- K<sub>3</sub>BAs<sub>2</sub> (C2/c, no. 15), Te<sub>As</sub>: ML-hybrid DFT (HSE06) (remark: further charges may be stable) transition level above valence band (+1/0) 1.5 eV
- CdInSbTe (R3m, no. 160), Ga<sub>i</sub>: ML-hybrid DFT (HSE06) (remark: further charges may be stable) transition level above valence band (+1/0) 0.8 eV
- TmAgSe<sub>2</sub> (P2<sub>1</sub>2<sub>1</sub>2<sub>1</sub>, no. 19), Sr<sub>Ag</sub>: ML-r2SCAN with HSE06 band edges (remark: further charges may be stable; 4f levels left out) transition level above valence band (+1/0) 2.0 eV
- MnRuO<sub>4</sub> (C2/m, no. 12), Ru<sub>Mn</sub>: ML-r2SCAN+rVV10 with HSE06 band edges (remark: further charges may be stable) transition level above valence band (+1/0) 0.8 eV
- Ba<sub>2</sub>Ga<sub>2</sub>O<sub>5</sub> (C2/m, no. 12), Ga<sub>Ba</sub>: ML-r2SCAN with HSE06 band edges (remark: further charges may be stable) transition level above valence band (+1/0) 2.9 eV
- Ga3Al5Sb8 (P-4), Si on Ga's site: ML-r2SCAN+rVV10 with HSE06 band edges (remark: further charges may be stable) transition level above valence band (+1/0) 1.3 eV
- KNa<sub>2</sub>BO<sub>3</sub> (Pmmn, no. 59), Si<sub>B</sub>: ML-hybrid DFT (HSE06) (remark: further charges may be stable) transition level above valence band (+1/0) 2.3 eV
- Zn2SnO4 (P4122), Sb on Sn's site: ML-DD-RSH-CAM (remark: further charges may be stable) transition level above valence band (+1/0) 4.8 eV
- Cu<sub>4</sub>SnP<sub>10</sub> (R3m, no. 160), H<sub>i</sub>: ML-r2SCAN with HSE06 band edges (remark: further charges may be stable) transition level above valence band (+1/0) 1.0 eV
- Cu2MgO4 (I41/a), F on O's site: ML-r2SCAN with HSE06 band edges (remark: further charges may be stable) transition level above valence band (+1/0) 1.6 eV
- Be6AlGaN6 (C2/c), Gd on Be's site: ML-r2SCAN with HSE06 band edges (remark: further charges may be stable; 4f levels left out) transition level above valence band (+1/0) 4.2 eV
- SrAlTeN (Pmc2<sub>1</sub>, no. 26), C<sub>N</sub>: ML-hybrid DFT (HSE06) (remark: further charges may be stable) transition level above valence band (+1/0) 0.3 eV
- Ca₂ScAlS₅ (#36), Co_Al center: ML-r2SCAN+rVV10 with HSE06 band edges (remark: further charges may be stable) transition level above valence band (+1/0) 0.4 eV
- lithium aluminum selenide (LiAlSe₂) (I-42d), selenium interstitial: ML-r2SCAN with HSE06 band edges (remark: further charges may be stable) transition level above valence band (+1/0) 0.7 eV
- In<sub>3</sub>GaO<sub>6</sub> (Ia-3, no. 206), Sn<sub>In</sub>: ML-DD-RSH-CAM (remark: further charges may be stable) transition level above valence band (+1/0) 3.8 eV
- NaPbB5O9 (P21/c), Tl on Pb's site: ML-hybrid DFT (HSE06) (remark: further charges may be stable) transition level above valence band (+1/0) 1.6 eV
- MgZn<sub>3</sub>S<sub>4</sub> (P-43m, no. 215), Al<sub>Zn</sub>: ML-r2SCAN with HSE06 band edges (remark: further charges may be stable) transition level above valence band (+1/0) 3.5 eV
- TiNb<sub>2</sub>MoO<sub>10</sub> (P2/m, no. 10), V<sub>Ti</sub>: ML-DD-RSH-CAM (remark: further charges may be stable) transition level above valence band (+1/0) 2.0 eV
- bodieite (Bi<sub>2</sub>(SO<sub>4</sub>)(TeO<sub>3</sub>)<sub>2</sub>), Br<sub>O</sub>: ML-hybrid DFT (HSE06) (remark: further charges may be stable) transition level above valence band (+1/0) 3.1 eV
- Zn<sub>2</sub>Si<sub>2</sub>SbAs<sub>3</sub> (C2, no. 5), Hf<sub>Zn</sub>: ML-hybrid DFT (HSE06) (remark: further charges may be stable) transition level above valence band (+1/0) 1.0 eV
- Ba4MgTeO8 (Cmmm), C on O's site: ML-r2SCAN with HSE06 band edges (remark: further charges may be stable) transition level above valence band (+1/0) 2.6 eV
- BaWO<sub>4</sub> (I4<sub>1</sub>/a, no. 88), S<sub>O</sub>: ML-hybrid DFT (HSE06) (remark: further charges may be stable) transition level above valence band (+1/0) 1.5 eV
- CdCN<sub>2</sub> (P6<sub>3</sub>/mmc, no. 194), H<sub>i</sub>: ML-hybrid DFT (HSE06) (remark: further charges may be stable) transition level above valence band (+1/0) 2.2 eV
- Ga<sub>2</sub>Si<sub>2</sub>O<sub>7</sub> (P2<sub>1</sub>/c, no. 14), Sb<sub>Si</sub>: ML-r2SCAN with HSE06 band edges (remark: further charges may be stable) transition level above valence band (+1/0) 3.9 eV
- GeS<sub>2</sub> (P2<sub>1</sub>/c, no. 14), B<sub>Ge</sub>: ML-DD-RSH-CAM (remark: further charges may be stable) transition level above valence band (+1/0) 1.1 eV
- SbOBr (C2/m, no. 12), V<sub>O</sub>: ML-r2SCAN with HSE06 band edges (remark: further charges may be stable) transition level above valence band (+1/0) 1.6 eV
- Ca<sub>3</sub>VN<sub>3</sub> (Cmcm, no. 63), H<sub>i</sub>: ML-hybrid DFT (HSE06) (remark: further charges may be stable) transition level above valence band (+1/0) 0.9 eV
- BaSrGa<sub>2</sub>Se<sub>5</sub> (Pbca, no. 61), F<sub>Se</sub>: ML-hybrid DFT (HSE06) (remark: further charges may be stable) transition level above valence band (+1/0) 1.9 eV
- Ga<sub>21</sub>Hg<sub>3</sub>B<sub>3</sub>Sb<sub>24</sub>P<sub>8</sub> (P1, no. 1), Sb<sub>Ga</sub>: ML-hybrid DFT (HSE06) (remark: further charges may be stable) transition level above valence band (+1/0) 0.6 eV
- TlAsS2O8 (R-3), As on Tl's site: ML-hybrid DFT (HSE06) (remark: further charges may be stable) transition level above valence band (+1/0) 2.8 eV
- CsHf<sub>2</sub>O<sub>3</sub>N (Imm2, no. 44), Ba<sub>Cs</sub>: ML-DFT (r2SCAN) (remark: further charges may be stable) transition level above valence band (+1/0) 4.0 eV
- MgGaF<sub>5</sub> (C222<sub>1</sub>, no. 20), S<sub>F</sub>: ML-hybrid DFT (HSE06) (remark: further charges may be stable) transition level above valence band (+1/0) 3.7 eV